At the ML-r²SCAN level, La2ZnNiIr2Sn3 [Pmma] shows an average imaginary part of the interband relative permittivity (800–2500 nm) of 32.2.
At the ML-r²SCAN level, ZrNbV14 [Cmmm] shows an average imaginary part of the interband relative permittivity (800–2500 nm) of 39.3.
According to ML-r²SCAN, CaCu2Pt9O12 [I-4m2] has an average imaginary part of the interband relative permittivity (800–2500 nm) of 10.9.
According to ML-r²SCAN, Ca2RuPdIn4 [Amm2] has an average imaginary part of the interband relative permittivity (800–2500 nm) of 33.2.
At the ML-r²SCAN level, MgAu4Al3 [I4/mmm] shows an average imaginary part of the interband relative permittivity (800–2500 nm) of 54.4.
According to ML-r²SCAN, TiPt2Zn2Ga [Pmc21] has an average imaginary part of the interband relative permittivity (800–2500 nm) of 35.4.
At the ML-r²SCAN level, TmSnGe2 [Immm] shows an average imaginary part of the interband relative permittivity (800–2500 nm) of 49.6.
According to ML-r²SCAN, Zr2BiGe3 [Amm2] has an average imaginary part of the interband relative permittivity (800–2500 nm) of 33.7.